Machine-learning estimates, not calculations

At the ML-HSE06 level, the first-neighbour pair formed by Ge occupying one Zr site and the Cd-on-Hf substitution in Hf0.5Zr0.5O2 in hafnia's polar orthorhombic form, with Hf and Zr in alternate (001) planes (remark: shallow levels aren't counted) shows a 0/-1 level relative to the VBM of 1.14 eV. According to ML-predicted HSE06, B substituting for Si paired with a Ba atom occupying a C site in 4H-SiC (remark: shallow levels aren't counted) has a E(0/-1) − E_VBM of 1.76 eV. At the ML-estimated HSE06 level, the Al_Ga-Se_As complex in zinc-blende GaAs shows a binding energy for Al_Ga(0) + Se_As(+1) → Al_Ga–Se_As(+1) of 0.03 eV. According to estimated HSE06, F occupying one O site adjacent to one Sb atom in place of a host Ti atom in rutile TiO2 (space group P42/mnm) (remark: shallow levels aren't counted) has a 0/-1 level, VBM-referenced of 3.36 eV. At the ML-estimated HSE06 level, substitutional Mn on the Si sublattice next to O in place of one Si atom in silicon shows a charge-neutral pair binding energy of 1.7 eV. At the estimated HSE06 level, one Si atom in place of a host Al atom and one Be atom in place of a host Al atom side by side in θ-Al2O3 (remark: shallow levels aren't counted) shows a (+1/0) level measured from the valence band maximum of 0.54 eV. At the ML-predicted r2SCAN level, Cd on the Nb site paired with a Nb vacancy in bcc Nb shows a migration barrier of 1.05 eV. According to ML-predicted r2SCAN, the interstitial Sn atom with charge 0 in WSe2 (bulk 2H) has a migration barrier of 1.16 eV.